# Properties predicted by machine learning for known or invented materials (not first-principles results)

Pd20Sb7 (R-3) was studied in ML-r2SCAN meta-GGA, where its total magnetic moment per atom equals 0.00 Bohr magnetons per atom.
monoclinic ordered Ba0.25Ca0.75Al4O7 (P2, no. 3) was studied in ML-r2SCAN meta-GGA, where its total magnetic moment per atom equals 0.00 Bohr magnetons per atom.
Within ML-r2SCAN meta-GGA, rhombohedral TiCaN (R-3, no. 148) is found to have a total magnetic moment per atom of 0.00 Bohr magnetons per atom.
Within ML-r2SCAN meta-GGA, orthorhombic RhAg2F6 (Pnnm, no. 58) is found to have a total magnetic moment per atom of 0.11 Bohr magnetons per atom.
Within ML-r2SCAN meta-GGA, Ni2Ga7Si (R-3m) is found to have a total magnetic moment per atom of 0.00 Bohr magnetons per atom.
Re2Cu (I4/mmm) was studied in ML-r2SCAN meta-GGA, where its total magnetic moment per atom equals 0.00 Bohr magnetons per atom.
Within ML-r2SCAN meta-GGA, tetragonal PdCs3S6 (P4/mnc, no. 128) is found to have a total magnetic moment per atom of 0.00 Bohr magnetons per atom.
Within ML-HSE06+D3, orthorhombic Hg2SnAg2Al2S8 (P2_12_12, no. 18) is found to have a total magnetic moment per atom of 0.00 Bohr magnetons per atom.
Within ML-r2SCAN meta-GGA, cubic Pt3Pa3Sb4 (I-43d, no. 220) is found to have a total magnetic moment per atom of 0.00 Bohr magnetons per atom.
Within ML-HSE06 hybrid DFT, orthorhombic YScI2Br4 (Amm2, no. 38) is found to have a total magnetic moment per atom of 0.00 Bohr magnetons per atom.
orthorhombic Al2BeCsPTe3 (C222_1, no. 20) was studied in ML-HSE06+D3, where its total magnetic moment per atom equals 0.00 Bohr magnetons per atom.
ZrCuAl2 (P4/mmm) was studied in ML-r2SCAN meta-GGA, where its total magnetic moment per atom equals 0.00 Bohr magnetons per atom.
Within ML-r2SCAN meta-GGA, tetragonal Ni9Hf10Te8Se12S6 (P-42m, no. 111) is found to have a total magnetic moment per atom of 0.00 Bohr magnetons per atom.
Within ML-r2SCAN meta-GGA, Ti2IrLa2 (Pmc21) is found to have a total magnetic moment per atom of 0.00 Bohr magnetons per atom.
tetragonal RuCaAs2 (P4/nmm, no. 129) was studied in ML-r2SCAN meta-GGA, where its total magnetic moment per atom equals 0.00 Bohr magnetons per atom.
Within ML-r2SCAN meta-GGA, Mn3Nb6Cr4Co4Ge3 (Amm2) is found to have a total magnetic moment per atom of 0.00 Bohr magnetons per atom.
Hf4MoC2 (I4/mmm) was studied in ML-r2SCAN meta-GGA, where its total magnetic moment per atom equals 0.00 Bohr magnetons per atom.
Within ML-r2SCAN meta-GGA, Ba14Er5Sb6P4 (Pm) (remark: 4f moments left out) is found to have a total magnetic moment per atom of 0.02 Bohr magnetons per atom.
monoclinic PdSn14Ti35Sc8 (Cc, no. 9) was studied in ML-r2SCAN meta-GGA, where its total magnetic moment per atom equals 0.00 Bohr magnetons per atom.
Within ML-DFT (PBEsol), monoclinic CoBeCsB2C9 (C2/m, no. 12) is found to have a total magnetic moment per atom of 0.00 Bohr magnetons per atom.
Within ML-r2SCAN+rVV10, orthorhombic Bi12O17 (Cmcm, no. 63) is found to have a total magnetic moment per atom of 0.00 Bohr magnetons per atom.
Within ML-r2SCAN+rVV10, La6CoIn2 (Amm2) is found to have a total magnetic moment per atom of 0.00 Bohr magnetons per atom.
Within ML-r2SCANh, AlSbTe3 (P21/m) is found to have a total magnetic moment per atom of 0.00 Bohr magnetons per atom.
monoclinic CdRbCsCl4 (P2_1/m, no. 11) was studied in ML-r2SCAN+U+rVV10, where its total magnetic moment per atom equals 0.00 Bohr magnetons per atom.